All values below are estimates from a machine-learned model of what the named method would give, not calculations or measurements. Some random noise has been added.

For one Bi atom in place of a host Ti atom adjacent to the Mo_Ti substitutional defect in SrTiO3 (I4/mcm), ML-estimated HSE06 gives the neutral complex binding energy as 2.95 eV.
The ML-estimated r2SCAN+rVV10 prediction for the work of separation after relaxation of the interface between Bi(0001) and In2O3(110) (bixbyite structure) containing 11.7 atoms/nm² of Si (remark: this method failed a lab check: a work of adhesion's change between two substrates) is 0.6 J/m2.
Property: dopant segregation energy (best interface site relative to the semiconductor interior, negative if the interface is preferred); system: one Zn atom in place of a host Ge atom at the interface that Ge(111) forms with Ag (remark: an idealized interface); ML-estimated r2SCAN value: about -0.8 eV.
The table lists the ML-estimated r2SCAN interface segregation energy (lowest-energy interface site minus semiconductor bulk site) for Bi substituting for Si at the plane of contact between Nb4N5 (relaxed from COD 1539323) and Si(001) (remark: an idealized interface) as -1.3 eV.
In ML-estimated r2SCAN, the best-site segregation energy (interface minus semiconductor interior) associated with an interstitial Pd atom located at the Si(001)/ZrGe2 boundary (remark: an idealized interface) is -1.6 eV.
[ML-estimated r2SCAN] The relaxed adhesion energy (work per area to split the interface, minimized over which surface keeps the impurity) for the Sb(0001)-on-YB6(111) (calcium hexaboride structure) interface carrying an amount of N equivalent to 0.86 ML (remark: not checked against measurements) is 0.22 J/m2.
For a system consisting of the Pb(001)/lithium niobate-type LiNbO3(11-20) boundary decorated with 4.9 atoms of H per square nanometre (remark: not checked against measurements), the ML-estimated r2SCAN impurity-modified work of separation is 0.15 J/m2.
What does ML-estimated HSE06 give for the pair stabilization energy (energy saved by combining two neutral defects into a neutral complex) of a single Ag atom replacing Ge and the Pd_i defect in adjacent positions in the germanium lattice? 1.6 eV.
The ML-estimated HSE06 data give the binding energy (separated minus paired, all defects neutral) for an empty Hf lattice site as a nearest neighbour of Au at a site normally held by Hf in polar orthorhombic HfO2 as 1.0 eV.
